Surrogate-model predictions

When the nitrogen–arsenic complex (N_O–As_O) in rutile SnO2 [P4_2/mnm, no. 136] is calculated with ML-HSE06, the binding energy of the complex (energy released on pairing) for As_O^{0} + N_O^{0} ⇌ (As_O–N_O)^{0} is 0.97 eV.
We ran ML-HSE06 on the scandium–carbon complex (Sc_Si–C_Si) in beta-Si3N4 and found that its binding energy of the complex (energy released on pairing) for Fermi energy at mid-gap is 0.57 eV.
We ran ML-estimated HSE06 on the hydrogen–cobalt complex (H_i–Co_i) in zincite (ZnO) and found that its binding energy of the complex (energy released on pairing) for Co_i^{+} + H_i^{+} ⇌ (Co_i–H_i)^{2+} is -0.34 eV.
We ran ML-estimated HSE06 on the potassium–vacancy complex (K_i–V_Al) in alpha-Al2O3 [R-3c, no. 167] and found that its binding energy of the complex (energy released on pairing) for Fermi energy at mid-gap is 2.81 eV.